Learned estimates of DFT results (not calculations).

Task: estimate the ML-r2SCAN meta-GGA result for InLiP2Se7 [P2_1, #4] (at 300 K).
Answer: κL 0.87 W m-1 K-1

Q: What does ML-r²SCAN+U give for Sc2SrO4 [Pmmn, #59] (at 300 K)?
A: The κL is 7.7 W m-1 K-1.